a-Si₀.₅₃₇C₀.₄₆₃:H (18 at.% H, mass density 2.199 g cm⁻³) by ML-r2SCAN+rVV10 (remark: a learned potential made the glass) -> energy of formation ΔE$_{f}$ 0.17 eV atom⁻¹
amorphous Zr$_{0.62}$S$_{0.32}$Si$_{0.06}$ by ML-r2SCAN+rVV10 (remark: a learned potential made the glass) -> energy of formation ΔE$_{f}$ -1.13 eV atom⁻¹
amorphous Se$_{0.58}$Te$_{0.3}$K$_{0.12}$ by ML-r2SCAN+rVV10 (remark: a learned potential made the glass) -> energy of formation ΔE$_{f}$ -0.07 eV atom⁻¹
amorphous Zn$_{0.63}$Ti$_{0.37}$O$_{1.37}$ by ML-r2SCAN+rVV10 (remark: a learned potential made the glass) -> energy of formation ΔE$_{f}$ -2.38 eV atom⁻¹
amorphous Si-N-C (20 at.% N and 7 at.% C, balance Si, density 2.224 g/cm³) by ML-r2SCAN+rVV10 (remark: a learned potential made the glass) -> energy of formation ΔE$_{f}$ -0.06 eV atom⁻¹
amorphous 63.2SiO2·14.9Al2O3·21.8CaO by ML-r2SCAN+rVV10 (remark: a learned potential made the glass) -> energy of formation ΔE$_{f}$ -3.12 eV atom⁻¹
Fe$_{0.54}$B$_{0.2}$Co$_{0.19}$C$_{0.07}$ glass by ML-DFT (r2SCAN) (remark: a learned potential made the glass) -> energy of formation ΔE$_{f}$ 0.07 eV atom⁻¹
amorphous La$_{0.49}$Te$_{0.4}$S$_{0.11}$ by ML-r2SCAN+rVV10 (remark: a learned potential made the glass) -> energy of formation ΔE$_{f}$ -1.57 eV atom⁻¹
amorphous Al$_{0.37}$Zr$_{0.32}$Hf$_{0.31}$O$_{1.81}$ by ML-r2SCAN+rVV10 (remark: a learned potential made the glass) -> energy of formation ΔE$_{f}$ -3.54 eV atom⁻¹
amorphous Se$_{0.5}$Te$_{0.44}$Ge$_{0.06}$ by ML-r2SCAN+rVV10 (remark: a learned potential made the glass) -> energy of formation ΔE$_{f}$ 0.05 eV atom⁻¹
amorphous Ta$_{0.89}$Ge$_{0.11}$O$_{x}$ by ML-r2SCAN+rVV10 (remark: a learned potential made the glass) -> energy of formation ΔE$_{f}$ -2.90 eV atom⁻¹
amorphous S$_{0.52}$As$_{0.32}$Se$_{0.16}$ by ML-r2SCAN+rVV10 (remark: a learned potential made the glass) -> energy of formation ΔE$_{f}$ -0.02 eV atom⁻¹
amorphous Sn$_{0.79}$Ga$_{0.1}$Hf$_{0.07}$Si$_{0.04}$O$_{x}$ by ML-r2SCAN+rVV10 (remark: a learned potential made the glass) -> energy of formation ΔE$_{f}$ -1.93 eV atom⁻¹
amorphous SiBNH (atomic ratio Si:B:N:H = 23:53:15:9, density 2.339 g/cm³) by ML-r2SCAN+rVV10 (remark: a learned potential made the glass) -> energy of formation ΔE$_{f}$ -0.07 eV atom⁻¹
W$_{0.84}$Ge$_{0.09}$Fe$_{0.07}$ glass by ML-DFT (r2SCAN) (remark: a learned potential made the glass) -> energy of formation ΔE$_{f}$ 0.38 eV atom⁻¹
amorphous Zn$_{0.38}$Sn$_{0.22}$Al$_{0.21}$In$_{0.19}$O$_{1.42}$ by ML-r2SCAN+rVV10 (remark: a learned potential made the glass) -> energy of formation ΔE$_{f}$ -2.01 eV atom⁻¹
amorphous As21Se68S11 by ML-r2SCAN+rVV10 (remark: a learned potential made the glass) -> energy of formation ΔE$_{f}$ 0.03 eV atom⁻¹
amorphous Sn$_{0.71}$W$_{0.14}$Si$_{0.09}$Nb$_{0.06}$O$_{2.17}$ by ML-r2SCAN+rVV10 (remark: a learned potential made the glass) -> energy of formation ΔE$_{f}$ -1.96 eV atom⁻¹
amorphous Ni74Zr26 by ML-DFT (r2SCAN) (remark: a learned potential made the glass) -> energy of formation ΔE$_{f}$ -0.29 eV atom⁻¹
amorphous Zn56Ta44 oxide by ML-r2SCAN+rVV10 (remark: a learned potential made the glass) -> energy of formation ΔE$_{f}$ -2.43 eV atom⁻¹
amorphous Te$_{0.82}$Se$_{0.14}$As$_{0.04}$ by ML-r2SCAN+rVV10 (remark: a learned potential made the glass) -> energy of formation ΔE$_{f}$ 0.12 eV atom⁻¹
amorphous Al$_{0.7}$In$_{0.17}$W$_{0.07}$Mg$_{0.06}$O$_{1.57}$ by ML-r2SCAN+rVV10 (remark: a learned potential made the glass) -> energy of formation ΔE$_{f}$ -2.86 eV atom⁻¹
amorphous Te$_{0.87}$Ge$_{0.07}$As$_{0.06}$ by ML-r2SCAN+rVV10 (remark: a learned potential made the glass) -> energy of formation ΔE$_{f}$ 0.12 eV atom⁻¹
amorphous Sb51Ge33Si16 oxide by ML-r2SCAN+rVV10 (remark: a learned potential made the glass) -> energy of formation ΔE$_{f}$ -1.72 eV atom⁻¹